Surrogate-model predictions

CdS(0001)A [P6$_3$mc] on a ZnTe(111)A [F$\bar{4}$3m] substrate / ML-estimated r2SCAN+rVV10 / interface separation energy: 0.7 J/m2